Q: What does an ML model of a dielectric-dependent hybrid with spin–orbit coupling give for the Ba0.5Ca0.5Hf0.25Ti0.75O3/LaAl0.25Sc0.75O3 heterojunction, strained to PbSnO3 (001) (remark: this method failed a lab check)?
A: The barrier height for electrons going from the first layer to the second layer is 2.66 eV.

Task: estimate the ML-r²SCAN result for a (0001)-oriented surface of Y29Si8C8N30 (P-3m1, No. 164).
Answer: surface energy σ 1.61 J/m²

Q: What does ML-r2SCAN+rVV10 give for a (010)-oriented surface of Ca3Ge2As4 (C2/c, No. 15)?
A: The surface energy σ is 0.80 J/m².

Q: What does ML-r²SCAN give for a neutral N vacancy in C16H14IN5 (P21) (N-rich)?
A: The formation enthalpy is 0.74 eV.

Q: What does ML-r²SCAN give for Sr12IrPd6 (Pc, No. 7)?
A: The plasma frequency ωp is 1.73 eV.

Q: What does ML-r²SCAN give for a (001)-oriented surface of KLiSn2Te3 (C222_1, No. 20)?
A: The surface energy σ is 0.20 J/m².

Task: estimate the ML-r²SCAN result for Er3Si5 on top of O-terminated diamond(110).
Answer: interfacial energy γ -3.47 J/m²

Task: estimate the ML-r²SCAN result for a (100)-oriented surface of HfCoAu2 (Pmmn, No. 59).
Answer: surface energy σ 1.56 J/m²

Q: What does ML-r2SCAN+rVV10 with HSE06 band edges give for a CaBr2(110)/BP(110) stack?
A: The barrier height for holes going from the film to the substrate is -2.09 eV.

Q: What does ML-r2SCAN+rVV10 give for Sr32Se68 glass (at.%) (remark: a learned potential made the glass)?
A: The modulus of elasticity in tension is 27.8 GPa.

Q: What does ML-r2SCAN+rVV10 give for the (001) surface of Ca2V39W9 (C2)?
A: The surface energy σ is 1.59 J/m².

Task: estimate the ML-r²SCAN result for a (100)-oriented surface of ordered CaHf0.5Zr0.5O3 (P4_2/n, No. 86).
Answer: surface energy σ 1.34 J/m²